formula  space group  case  functional  remark  result
Pr2VNi21Pt5  F-43m  -  ML-PBEsol  4f levels left out  predicted band gap 0.00 eV
SbS24I3  R3m  -  ML-r²SCAN+rVV10  -  predicted band gap 2.25 eV
MgPd (100)/SnO2 (110)  -  -  ML-r²SCAN+rVV10 with HSE06 band edges  this method failed a lab check  n-type barrier height -0.41 eV
Pd (111)–Sb2Te3 monolayer interface  -  -  ML-r²SCAN+rVV10 with HSE06 band edges  this method failed a lab check  n-type barrier height 0.02 eV
Li4PbNiO6  C2  at 300 K  ML-r²SCAN+U  -  lattice thermal conductivity κ_l in the absence of isotopic disorder 3.6 W m-1 K-1
amorphous silicon titanium sodium oxide (Si0.49Ti0.36Na0.15O1.775)  -  -  ML-r²SCAN  a learned potential made the glass  low-frequency dielectric constant 8.8
InAlAs2  I-42d  C(As) center, in the growth that favours it most  ML-r²SCAN+rVV10 with HSE06 band edges  further charges may be stable  formation energy with the Fermi level at midgap 1.78 eV
Ac3Zr3In4Cu3S18  C2/c  -  ML-HSE06  -  high-frequency dielectric constant 7.20
RaTi5O11  P21/c  K(Ra) center, in the growth that favours it most  ML-r²SCAN with HSE06 band edges  further charges may be stable  formation energy with the Fermi level at midgap 0.39 eV
Ba3MgTa2O9  P-3m1  -  ML-r²SCAN+U  -  modulus of rigidity 93 GPa
CuWO4  P-1  -  ML-GW (G0W0@r²SCAN)  -  predicted band gap 2.53 eV
Mn3Si on 3C-SiC(110)  -  -  ML-r²SCAN  -  energy per unit interface area 3.01 J/m^2
BiTeO4(OH) in bilayer form  -  -  ML-r²SCAN+rVV10  this method failed a lab check  separation work 0.431 J/m^2
Er2V2O7  Fd-3m  -  ML-r²SCAN+U+rVV10  -  valence-band hole effective mass 5.4 mₑ
Ti2Nb3C  C2  -  ML-r²SCAN  -  plasma energy ħω_p (r2SCAN) 2.63 eV
Hf3CSb  Cmcm  (010) surface  an ML model of the study of adsorption in HSE06 (starting from r²SCAN's structures)  -  E_ads(O) from HSE06 -3.06 eV
SrCa3Si4O12  Pnma  Ca_Si–Si_Ca double antisite, charge: 0  ML-r²SCAN  -  swap energy ΔE_swap for two nearby atoms 4.18 eV
amorphous Si81Sc19 oxynitride with 35% N  -  -  ML-HSE06  a learned potential made the glass  predicted bandgap with tail states 4.27 eV
amorphous Pb65Si28La7 oxide  -  -  ML-r²SCAN+rVV10  a learned potential made the glass  formation energy relative to the pure elements -2.08 eV/atom
SiO2/HfO2 (amorphous, oxide dipole layer with Al/Ho = 50/50)  -  -  ML-r²SCAN  a learned potential made the glass; this method failed a lab check; the HfO2 is largely crystalline  threshold-voltage change (ΔV_TH) -0.152 V
interface between V (110) and LaGaO3 (120)  -  -  ML-r²SCAN+rVV10 with HSE06 band edges  -  n-type barrier height 1.62 eV
In6S7 (001) on WSe2 (0001)  -  -  ML-r²SCAN+rVV10 with HSE06 band edges  -  valence band offset ΔE_v (positive if lower in WSe2) -0.17 eV
RaSr3Ca8O12  C2  (10-2) surface, from the bulk band edges  ML-HSE06  -  ionization potential 4.43 eV
Pt (100)/RbAlF4 (001)  -  -  ML-r²SCAN+rVV10 with HSE06 band edges  this method failed a lab check  n-type barrier height 5.58 eV
NbMoTcS6  P63/m  -  ML-r²SCAN+rVV10  -  isotopically pure average lattice thermal conductivity at room temperature (r2SCAN, BTE) 44 W m-1 K-1
crystalline Hf3ZrN4 on amorphous HfSiO4  -  -  ML-r²SCAN  a learned potential made the glass; this method failed a lab check  effective work function 4.77 eV
CdInPSe  R3m  Sn(In) center  ML-r²SCAN+rVV10 with HSE06 band edges  further charges may be stable  (0/-1) acceptor level above the valence band 1.68 eV
Ca3Zn2O5  R-3m  -  ML-r²SCAN  -  modulus of rigidity 59 GPa
CaY3Bi4  P2/c  (100) surface  ML-r²SCAN+rVV10  -  WF 4.47 eV
NiV2  P63/mmc  -  ML-r²SCAN  -  E_form -0.11 eV/atom
trigonal La2O3 (01-11) on RbSmS2 (0001)  -  -  ML-r²SCAN+rVV10  this method failed a lab check  interface separation energy 0.27 J/m^2
Sn0.125Ge0.875–Ge0.5Si0.5 heterointerface (substrate: Si0.3125Ge0.6875(001))  -  -  ML-HSE06 with spin–orbit coupling  this method failed a lab check  valence band offset ΔE_v (positive if lower in Si0.5Ge0.5) 0.71 eV